Y3Ni2Ge4 in C2/m, Y and Ni on each other's sites, charge: 0 by ML-r²SCAN => close anti-site pair energy 3.39 eV
BaAuGaSe3 in P4/mcc by ML-r²SCAN => optical dielectric constant 6.58
MgMnTi(NbO4)3 in Cc by ML-PBEsol+U => static dielectric constant κ 35.3
AgIn3As2Se2 (0 0 1) surface in P-4m2, from the bulk band edges by ML-r2SCAN+rVV10 => ionisation energy 5.26 eV
Ga2SbP in I-42d, (101) surface, from the bulk band edges by ML-r2SCAN+rVV10 => ionisation energy 4.76 eV
ordered NiMo0.5W0.5O3 in Cmce, H interstitial (H_i), growth conditions giving the lowest defect formation energy by ML-r2SCAN with HSE06 band edges (remark: further charges may be stable) => formation energy for E_F in the middle of the band gap 1.11 eV
AlF3(01-12) covered by SiO2(001) (P41212) by ML-r2SCAN+rVV10 (remark: this method failed a lab check) => work of interfacial separation 2.24 J/m^2
NaCr2Te4 in P2/m by ML-r²SCAN => E_form -0.60 eV/atom
indium monosulfide (10-11) surface in P63/mmc by ML-r²SCAN => surface energy γ 0.51 J/m^2
melt-quenched amorphous 79.8SnO2·13.8SiO2·6.4Ga2O3 by ML-r2SCAN+rVV10 (remark: a learned potential made the glass) => mass density ρ_m 5.90 g/cm^3
amorphous Si72Mg16Sc12 oxynitride with 7% N by ML-HSE (remark: a learned potential made the glass) => predicted energy gap including band tails 4.96 eV
GdY2Sn2 in P4/nmm, (110) surface by ML-r²SCAN => surface energy γ 1.03 J/m^2
amorphous Al43Y31Si26 oxide by ML-r²SCAN (remark: a learned potential made the glass) => predicted energy gap including band tails 4.47 eV
TaCu2Si2 in P-3m1 by ML-r²SCAN => shear elastic modulus 66 GPa
Ag3Bi3GeS8 in R-3m, T = 300 K by ML-r²SCAN => κ_L (isotopically pure) 0.75 W/m-K
ordered In0.25Al0.75P in P-43m, Sn incorporated on the In sublattice (Sn_In) by ML-r2SCAN with HSE06 band edges (remark: further charges may be stable) => (1+/0) thermodynamic transition level above the valence band edge 2.34 eV
C8H12ClCu in P-1 by ML-r2SCAN+rVV10 => average electron effective mass 3.6 m0
LiTa2NbO8 in P-3m1 by ML-r²SCAN => shear elastic modulus 30.8 GPa
LiBeAs in F-43m by ML-r²SCAN => bulk modulus B_0 71 GPa
Ca6ZrO8 in Fm-3m, O migration by the vacancy mechanism, charge: -2, path: the easiest by ML-HSE06 on a learned potential's paths => diffusion barrier 1.97 eV
Cd3Te2S in Cc, antisite S on the Cd sublattice (S_Cd) by ML-DD-RSH-CAM (remark: further charges may be stable) => (1+/0) thermodynamic transition level above the valence band edge 0.45 eV
film of Co2Si on c-BN(001) by ML-r2SCAN with HSE06 band edges (remark: this method failed a lab check) => electron Schottky barrier 3.47 eV
amorphous Nb58Ti42 oxide by ML-r2SCAN+rVV10 (remark: a learned potential made the glass) => E_form -3.02 eV/atom
Sr2MgHg4Si3 in P-4m2 by ML-r²SCAN => plasma frequency ω_p 3.98 eV
Pnnm NiSb2(010) on Pm-3m RbAu(110) by ML-r2SCAN+rVV10 with HSE06 band edges (remark: this method failed a lab check) => electron Schottky barrier 0.07 eV
Li4RaAs2 in R-3m, temperature: 300 by ML-r2SCAN+rVV10 => lattice contribution to the thermal conductivity at 300 K (directional average, single isotope per element, r2SCAN + BTE) 2.74 W/m-K
melt-quenched amorphous Nb0.94W0.06O0.44N1.393 by ML-r2SCAN with HSE06's shift (remark: a learned potential made the glass; this method failed a lab check) => predicted Tauc optical gap 2.69 eV
NaCr3Se3 in P63/m by ML-r²SCAN => optical dielectric constant 8.3
Y5AlZr6O21 in C2 by ML-PBE0 (remark: without LO-TO splitting) => ω_max(Γ) 764 cm-1
In0.1875Ga0.8125P/In0.8125Ga0.1875As0.625P0.375 on GaP0.9375Sb0.0625(110) by ML-HSE06+SOC (remark: this method failed a lab check) => conduction band offset E_c(In0.8125Ga0.1875As0.625P0.375) − E_c(In0.1875Ga0.8125P) -0.72 eV
Cs2Na3P3O10 in C2/c by ML-r²SCAN => predicted bandgap 5.42 eV
CuGaCSe4 in I-4 by ML-r2SCAN+rVV10 => lattice contribution to the thermal conductivity at 300 K (directional average, single isotope per element, r2SCAN + BTE) 4.3 W/m-K